Within ML-r2SCAN, rhombohedral Mg₂MnTaO₆ (101̄4) (space group R3) is found to have a specific surface energy of 1.2 J m-2.

The (105) surface of Ti5AgAl4 (space group P4/mmm) was studied in ML-r2SCAN, where its specific surface energy equals 1.8 J m-2.

Within ML-r²SCAN+rVV10, orthorhombic Ag₂ZrTe₂S (110) (space group Cmc2₁) is found to have a specific surface energy of 0.3 J m-2.

orthorhombic SrZn₂MoN₄ (100) (space group Ibam) was studied in ML-r2SCAN, where its specific surface energy equals 1.0 J m-2.

monoclinic Lu₃BeZrN₅ (001) (space group Cm) was studied in ML-r2SCAN, where its specific surface energy equals 1.3 J m-2.

tetragonal KSc₄O₅ (100) (space group I4/m) was studied in ML-r2SCAN, where its specific surface energy equals 0.8 J m-2.

Within ML-r2SCAN, monoclinic Cr₈Au₂In (010) (space group C2/m) is found to have a specific surface energy of 1.7 J m-2.

Within ML-r2SCAN, orthorhombic TlNaSe (001) (space group Pnma) is found to have a specific surface energy of 0.2 J m-2.

tetragonal Mn₄Sn₁₁O₁₆ (100) (space group P4/mmm) was studied in ML-r²SCAN+rVV10, where its specific surface energy equals 0.5 J m-2.

Within ML-r2SCAN, hexagonal Fe₂Al₅ (112̄0) (space group P6₃/mmc) is found to have a specific surface energy of 1.7 J m-2.

cubic VPd₆Au (211) (space group Fm3̄m) was studied in ML-r2SCAN, where its specific surface energy equals 1.7 J m-2.

Within ML-r²SCAN+rVV10, tetragonal Ag₂AuTaTe₄ (001) (space group P4̄2m) is found to have a specific surface energy of 0.4 J m-2.